Estimates from a network trained on simulations for materials that may not exist (not simulated directly):

When monolayer MoS2 supported on Ti2CCl2 is calculated with ML-r2SCAN+rVV10 with HSE06 band edges (remark: this method failed a lab check), the electron barrier is 0.56 eV.
When a substitutional Nb impurity at the Mo site in CaMoO4 in I41/a is calculated with ML-r2SCAN with HSE06 band edges (remark: further charges may be stable), the transition level above valence band (0/-1) is 1.41 eV.
When Ba2TiO4 (10-1) (P21/c) grown on Bi2Se3 (0001) (R-3m) is calculated with ML-r2SCAN+rVV10 with HSE06 band edges, the valence offset (film less substrate) is -1.15 eV.
When the Zr (0001)/tetragonal zirconia-structured ZrO2 (001) interface is calculated with ML-r2SCAN+rVV10 with HSE06 band edges, the electron barrier is 0.95 eV.
When MgY3H8 in I-4m2 is calculated with ML-DFT-r2SCAN, the bulk modulus is 77 GPa.
When La4Al2Zn3 in P2/m is calculated with ML-DFT-r2SCAN, the plasma frequency is 2.33 eV.
When the TiSiTe homobilayer is calculated with ML-r2SCAN+rVV10 (remark: this method failed a lab check), the work of separation is 0.459 J/m².
When Sr2ZnWO6 in Pnnm (temperature: 300) is calculated with ML-DFT-r2SCAN, the mean lattice thermal conductivity with one isotope of each element at 300 K by the Boltzmann equation in r2SCAN is 2.27 W/(m K).
When InAs/In0.8125Al0.0625Ga0.125As on GaSb(001) is calculated with ML-HSE06 + spin-orbit coupling (remark: this method failed a lab check), the hole barrier from the first layer into the second is -0.03 eV.
When a substitutional Co impurity at the Zn site in cation-ordered wurtzite Zn3WN4 is calculated with ML-DD-RSH-CAM (remark: further charges may be stable), the transition level above valence band (+1/0) is 1.00 eV.
When a Na4Zn3Ge3(021) slab in Cmce is calculated with ML-RPBE, the adsorption energy of H by RPBE is 0.02 eV.
We ran ML-r2SCAN+rVV10 with HSE06 band edges on an interstitial H atom in BaZrS3 in Pnma (remark: further charges may be stable) and found that its transition level above valence band (+1/0) is 1.83 eV.
When Li6HfSc2Zn3 in P-4m2 is calculated with ML-DFT-r2SCAN, the formation energy is -0.09 eV/atom.
We ran ML-DFT-HSE06 on CdGaBiSe in P63mc and found that its predicted band gap is 0.00 eV.
When Ag3SnTe4 in P4/mmm is calculated with ML-DFT-r2SCAN, the predicted band gap is 0.00 eV.
When crystalline Hf3IrC4 on an a-ZrO2 substrate, with 4.5 O/nm² at the interface is calculated with ML-DFT-r2SCAN (remark: a learned potential made the glass), the unrelaxed work of separation is 4.09 J/m².